Neural-network predictions for possibly hypothetical materials (not simulated directly).

Crystal  Space group  Case  Theory  Remark  Result
PtSiSb2  C2/c  Si–Pt antisite pair, charge: 0  ML-r2SCAN meta-GGA  -  energy to exchange two nearby atoms 2.08 eV
hexagonal Ru (10-10)/tetragonal ZnP2 (001) contact  -  -  ML-r²SCAN+rVV10 with HSE06 band edges  this method failed a lab check  electron barrier 0.90 eV